ML estimates (not simulated directly).

We ran ML-HSE06 on a missing W atom in WTlKS4 (space group P-1) (remark: further charges may be stable) and found that its (0/-) acceptor level above the valence band is 2.0 eV. When crystalline PtTiC2 on amorphous Al2O3 is calculated with ML-r²SCAN (remark: a learned potential made the glass; this method failed a lab check), the EWF is 4.6 eV.